The following values are all machine-learning estimates of the named functional's results, rather than calculations or measurements. Some random noise has been added.

For MoTe₂ monolayer with a single Zn adatom sitting right next to Si substituting for Mo, the ML-predicted HSE06 hybrid DFT pair binding energy (neutral charge states, negative if unbound) is 2.3 eV.
The value we adopt for the ML-predicted HSE06 hybrid DFT complex binding energy (neutral defects, positive if bound) of a Sb-for-Ca substitution next to the F vacancy in cubic CaF2 is 0.1 eV.
Within ML-predicted HSE06 hybrid DFT, the E_bind for neutral pair from neutral constituents (positive if bound) for a Ca–Cu defect pair (Ca(Al)–Cu(Al)) in AlAs comes to 0.5 eV.
In the case of Agᵢ–Znᵢ in 2H-AlN, the pair binding energy (positive means attraction) for neutral defects from ML-predicted HSE06 hybrid DFT is 1.8 eV.
Using ML-predicted HSE06 hybrid DFT, we find that the pair binding energy (energy cost of separating the pair) for neutral pair from neutral constituents for interstitial Ag next to interstitial Ni in rutile TiO2 (P42/mnm) is 0.3 eV.
The association energy (positive = bound) for neutral defects for the vacancy–As complex (V_{Ga}–As_{O}) in InGaZnO4 (P2/m, monoclinic, ordered alloy structure), according to ML-predicted HSE06 hybrid DFT, is about 6.24 eV.
This section concerns the Mo–O complex (Mo(Ga)–O(Sb)) in gallium(III) antimonide, whose E_b (energy released on pairing) for neutral defects in ML-predicted HSE06 hybrid DFT is 0.7 eV.
Our ML-predicted HSE06 hybrid DFT estimate of the binding energy (positive if they attract) (between neutral defects) for the As–Zr complex (As_O–Zr_i) in rutile tin(IV) oxide (P42/mnm, #136) is 1.7 eV.
The ML-predicted HSE06 hybrid DFT value of the binding energy of the complex (positive means attraction) for neutral pair from neutral constituents for Se on O's site next to interstitial Sc in α-quartz SiO2 (P3221) is about -0.2 eV.
For the binding energy (positive if they attract) (between neutral defects) of the W-Pt pair (W_Hf–Pt_i) in zircon-type HfSiO4, ML-predicted HSE06 hybrid DFT yields 5.0 eV.
Estimated pairing energy (neutral pair from neutral constituents, positive = bound) for the niobium–niobium complex (Nb_i–Nb_i) in ceria (CeO2) (Fm-3m) (ML-predicted HSE06 hybrid DFT): 0.7 eV.
Within the ML-predicted HSE06 hybrid DFT approximation, the binding energy for neutral defects (positive means attraction) for a cerium-site vacancy adjacent to interstitial chlorine in ceria (cerium(IV) oxide) (Fm-3m) takes the value 2.1 eV.
With ML-predicted HSE06 hybrid DFT, the pair binding energy for neutral defects (positive if bound) for a complex of an oxygen-site vacancy and a zinc dopant on a silicon site in zircon (ZrSiO4) is 6.55 eV.
For the Hf interstitial paired with Cr on a lattice site in C (carbon) (Fd-3m, #227), the ML-predicted HSE06 hybrid DFT Eb for neutral pair from neutral constituents (positive = bound) is 7.2 eV.
Property: E$_b$ (energy released on pairing) for neutral defects; system: the Fe-B pair (Fe$_{Al}$–B$_{i}$) in corundum (Al$_2$O$_3$); ML-predicted HSE06 hybrid DFT value: 3.67 eV.
Evaluating the association energy (neutral pair from neutral constituents, energy cost of separating the pair) for the vacancy–Mg complex (V_S–Mg_Zn) in cubic ZnS with ML-predicted HSE06 hybrid DFT gives 1.0 eV.
In the ML-predicted HSE06 hybrid DFT description of C at a site normally held by Se next to the Se monovacancy in WSe₂ monolayer, the pairing energy (isolated neutral defects minus neutral pair, positive if bound) is about 1.66 eV.
The short answer is that the ML-predicted HSE06 hybrid DFT E<sub>b</sub> for neutral pair from neutral constituents (energy released on pairing) for interstitial H neighboring Sb at the O position in monoclinic ordered Hf<sub>0.5</sub>Zr<sub>0.5</sub>O<sub>2</sub> (Pc, chemically ordered alloy) is 2.4 eV.
